amorphous C85B13N2 at 2.814 g/cm³
functional: ML-r2SCAN+rVV10
remark: a learned potential made the glass
formation energy: 0.6 eV per atom

NaZn2SiPbO8 (Pmc21)
functional: ML-hybrid DFT (HSE06)
estimated bandgap: 1.7 eV